# Values estimated by a neural network

RbNdS₂ (rubidium neodymium sulfide) (R3̄m) | ML-r²SCAN+rVV10 | mean electron effective mass: 0.6 electron masses
Ca₂MnO₃ (calcium manganese oxide) (I4/mmm) | ML-r²SCAN+U | mean electron effective mass: 0.5 electron masses